Please note that all values here are machine-learned estimates of the indicated method's results, not actual calculations or measurements. Some random noise has been added.

At the surrogate HSE06 level, the neutral complex binding energy for O occupying one Ge site and substitutional Mo on the Ge site in adjacent positions in the Ge lattice is 2.49 eV.
Method: surrogate r2SCAN; property: segregation energy per atom (most stable interface position minus a position inside the semiconductor); structure: substitutional As on the Ge site placed at the Er5Si3 (Mn5Si3 type)-on-Ge(111) interface (remark: an idealized interface); value: -2.06 eV.
The predicted interfacial work of separation for a layer of Ir(111) on a substrate of CaWO4(001) (scheelite structure) with B impurities at 1.1e15 cm⁻² sandwiched between them (remark: not checked against measurements), using surrogate r2SCAN, is 1.0 J/m².
Applied to one B atom in an interstitial position at the buried interface of amorphous TiO2-covered Si(001) (remark: an idealized interface; a learned potential made the glass), surrogate r2SCAN gives the best-site segregation energy (interface minus semiconductor interior) as -2.7 eV.
Based on surrogate HSE06, the association energy (energy released on pairing, with all species neutral) for a single Al atom replacing Hf as a nearest neighbour of a single Al interstitial in monoclinic HfO2 is estimated at about 6.0 eV.
Checked the surrogate HSE06 pair binding strength (energy by which the neutral pair lies below its separate neutral constituents) for Nb at an interstitial site paired with Mn at an interstitial site at nearest-neighbour distance in Si and got about 1.06 eV.
Note that the surrogate HSE06 interstitial binding energy (relative to the existing neutral cluster and a distant neutral interstitial, positive if bound) for a cluster of three P substituted next to a vacancy in Ge with a single Zr interstitial attached is 3.4 eV.
For a vacancy on the Ti sublattice adjacent to an interstitial Pd atom in rutile TiO2 (remark: all defects neutral), surrogate HSE06 gives the defect-pair binding energy as about 7.16 eV.
The surrogate r2SCAN number for the solute segregation energy (energy with the dopant at its preferred interface site less that with it in the semiconductor) of substitutional P at the buried interface of HfRh-covered Si(001) (remark: an idealized interface) is -1.0 eV.
